In place of calculations or measurements, all entries below give a machine-learned model's estimate of what the named method would yield. Some random noise has been added.

With surrogate DFT-HSE06, the pairing energy (neutral pair from neutral constituents, energy released on pairing) for P on O's site next to Sb on O's site in cubic Y2O3 (Ia-3) is 1.29 eV.
The table lists the surrogate DFT-HSE06 binding energy of the complex (neutral defects, energy released on pairing) for a tantalum–boron defect pair (Ta_Ga–B_i) in gallium(III) phosphide as 2.10 eV.
For Bi on O's site next to P on O's site in α-Al2O3 (R-3c), surrogate DFT-HSE06 gives the binding energy (positive if they attract) (between neutral defects) as 2.4 eV.
The short answer is that the surrogate DFT-HSE06 pairing energy (neutral defects, energy released on pairing) for interstitial N next to the Sc interstitial in sinoite (disilicon dinitride oxide) is 5.0 eV.
If you need the binding energy for neutral pair from neutral constituents (> 0 is attractive) for Te on O's site next to interstitial O in hexagonal La2O3 (P-3m1), surrogate DFT-HSE06 gives -0.44 eV.
Surrogate DFT-HSE06 association energy (neutral pair from neutral constituents, isolated defects minus complex) for the Co_i–Ta_i center in CuAu-type InGaAs2 (ordered mixed crystal): 1.8 eV.
